Estimates for ideal, clean interfaces

R$\bar{3}$m molybdenum diboride (01$\bar{1}$2)/C2/m Pt$_3$Si(11$\bar{1}$) stack; ML-estimated r²SCAN+rVV10; W$_{sep}$ 3.62 J/m²
Pm-3m TmTl(110) on Fd-3m Bi2Ru2O7(110); ML-estimated r²SCAN+rVV10; W$_{sep}$ 3.79 J/m²